1L MoSi2N4 in contact with Ru(11-20)
functional: ML-r2SCAN+rVV10 with HSE06 band edges
remark: this method failed a lab check
n-type SBH: 0.10 eV

1L MoSSe (S side down) in contact with Ca2N
functional: ML-r2SCAN+rVV10 with HSE06 band edges
remark: this method failed a lab check
n-type SBH: 0.42 eV

1L WSe2 in contact with Rh(111)
functional: ML-r2SCAN+rVV10 with HSE06 band edges
remark: this method failed a lab check
n-type SBH: 0.98 eV

monolayer BiOCl on CoSi2(110)
functional: ML-r2SCAN+rVV10 with HSE06 band edges
remark: this method failed a lab check
n-type SBH: -0.02 eV

monolayer Sb2Te3 on Ag(100)
functional: ML-r2SCAN+rVV10 with HSE06 band edges
remark: this method failed a lab check
n-type SBH: -0.30 eV

1L Bi2Te3 in contact with Ru(11-20)
functional: ML-r2SCAN+rVV10 with HSE06 band edges
remark: this method failed a lab check
n-type SBH: -0.52 eV

1L MoS2 in contact with TaC(100)
functional: ML-r2SCAN+rVV10 with HSE06 band edges
remark: this method failed a lab check
n-type SBH: 0.20 eV

1L MoSe2 in contact with Pt(110)
functional: ML-r2SCAN+rVV10 with HSE06 band edges
remark: this method failed a lab check
n-type SBH: 0.94 eV

1L ZrSe2 in contact with TaSe2
functional: ML-r2SCAN+rVV10 with HSE06 band edges
remark: this method failed a lab check
n-type SBH: 0.64 eV

monolayer MoSi2N4 on Ti3C2Cl2
functional: ML-r2SCAN+rVV10 with HSE06 band edges
remark: this method failed a lab check
n-type SBH: 1.24 eV

1L Bi2Te3 in contact with Cd(0001)
functional: ML-r2SCAN+rVV10 with HSE06 band edges
remark: this method failed a lab check
n-type SBH: -0.80 eV

monolayer SnO on ZrTe2
functional: ML-r2SCAN+rVV10 with HSE06 band edges
remark: this method failed a lab check
n-type SBH: 2.71 eV

monolayer BiOI on CuZn(110)
functional: ML-r2SCAN+rVV10 with HSE06 band edges
remark: this method failed a lab check
n-type SBH: -0.32 eV

1L Bi2Te3 in contact with Ta2Se
functional: ML-r2SCAN+rVV10 with HSE06 band edges
remark: this method failed a lab check
n-type SBH: -0.73 eV

1L GaTe in contact with ZrC(100)
functional: ML-r2SCAN+rVV10 with HSE06 band edges
remark: this method failed a lab check
n-type SBH: 0.49 eV

monolayer ZrS2 on Hf(0001)
functional: ML-r2SCAN+rVV10 with HSE06 band edges
remark: this method failed a lab check
n-type SBH: 0.61 eV

1L MoSSe (S side down) in contact with Cu3Au(111)
functional: ML-r2SCAN+rVV10 with HSE06 band edges
remark: this method failed a lab check
n-type SBH: 0.39 eV

1L PdSe2 in contact with Ta2Se
functional: ML-r2SCAN+rVV10 with HSE06 band edges
remark: this method failed a lab check
n-type SBH: 0.60 eV

monolayer GaSe on VTe2
functional: ML-r2SCAN+rVV10 with HSE06 band edges
remark: this method failed a lab check
n-type SBH: 1.42 eV

1L PdSe2 in contact with TiC(100)
functional: ML-r2SCAN+rVV10 with HSE06 band edges
remark: this method failed a lab check
n-type SBH: 0.93 eV

monolayer InSe on IrO2(110)
functional: ML-r2SCAN+rVV10 with HSE06 band edges
remark: this method failed a lab check
n-type SBH: 0.96 eV

monolayer PdSe2 on TiTe2
functional: ML-r2SCAN+rVV10 with HSE06 band edges
remark: this method failed a lab check
n-type SBH: 1.28 eV

1L BiOCl in contact with V(110)
functional: ML-r2SCAN+rVV10 with HSE06 band edges
remark: this method failed a lab check
n-type SBH: -0.06 eV

1L PdSe2 in contact with Ru(11-20)
functional: ML-r2SCAN+rVV10 with HSE06 band edges
remark: this method failed a lab check
n-type SBH: 1.23 eV

1L GeS in contact with Ca2N
functional: ML-r2SCAN+rVV10 with HSE06 band edges
remark: this method failed a lab check
n-type SBH: 0.94 eV

1L α-In2Se3 (octahedral In down) in contact with TiC(100)
functional: ML-r2SCAN+rVV10 with HSE06 band edges
remark: this method failed a lab check
n-type SBH: -0.37 eV

1L ZrS2 in contact with TiSe2
functional: ML-r2SCAN+rVV10 with HSE06 band edges
remark: this method failed a lab check
n-type SBH: 0.48 eV

1L SnO in contact with AuIn2(111)
functional: ML-r2SCAN+rVV10 with HSE06 band edges
remark: this method failed a lab check
n-type SBH: 1.69 eV

1L arsenene in contact with CoSi2(110)
functional: ML-r2SCAN+rVV10 with HSE06 band edges
remark: this method failed a lab check
n-type SBH: 0.74 eV

monolayer SnS on TaS2
functional: ML-r2SCAN+rVV10 with HSE06 band edges
remark: this method failed a lab check
n-type SBH: 1.91 eV

1L BiOI in contact with graphite
functional: ML-r2SCAN+rVV10 with HSE06 band edges
remark: this method failed a lab check
n-type SBH: -0.15 eV

1L PtTe2 in contact with Pt(100)
functional: ML-r2SCAN+rVV10 with HSE06 band edges
remark: this method failed a lab check
n-type SBH: 1.00 eV